Crystal, Space group, Functional, Predicted band gap [eV]
Ba3OS2, #15, ML-HSE06, 3.42
NaAgIrF6, #163, ML-HSE06, 1.61
CaAgF4, #140, ML-HSE06, 3.21
Ag3Sb2Te8, C2/m, ML-HSE06, 0.00
Si15Li19NY5, #2, ML-HSE06, 0.00
ZnGaAlTe3Se, P1, ML-DD-RSH-CAM, 2.32
Mg3BeS4, #160, ML-HSE06, 4.09
AuTaOSe, #4, ML-HSE06, 0.00
Ca4Al4Ge8Ru3Rh, #166, ML-HSE06, 0.00
CdZn4Te5, #119, ML-DD-RSH-CAM with spin-orbit coupling, 2.12
Mg4Zn3Sn, #123, ML-HSE06, 0.00
YCTe, #139, ML-HSE06, 0.14
NaIrAs, #62, ML-HSE06, 0.00
MoSi2S4, #143, ML-HSE06, 1.72
Cs6Na2Ti5Te20Au12, C222, ML-HSE06, 1.38
Ce3P2N2, C2/m, ML-HSE06, 0.79
CrTeSb, #11, ML-HSE06, 0.00
Mg24Ru5MoO36, #147, ML-HSE06, 1.25
Pb6Ca6Sn12P23I, #1, ML-HSEsol, 0.93
Y6Fe4Te5O5, #166, ML-HSE06, 0.51
AlHfTaO6, #60, ML-HSE06, 5.28
Mg2SeS, P-6m2, ML-HSE06, 3.27
Sr2ZrVCoCu2O9, #2, ML-HSE06, 1.94
TlAcTeO6, P-31c, ML-HSE06, 3.47
SrThWN4, P21/m, ML-HSE06, 3.33
Cs2La2HfS6, #12, ML-HSE06, 3.17
Ba2TcWO6, #139, ML-HSE06, 1.22
ZrK3ZnBi2, #194, ML-HSE06, 0.00
TiNbSbO6, #2, an ML model of an optimally tuned hybrid with spin-orbit coupling, 3.82
BeTiN2, P3m1, ML-QSGW, 2.76
KAuHfTe3, #11, ML-HSE06, 0.50
K2VMnH6, #225, ML-G0W0 with spin-orbit coupling, 2.45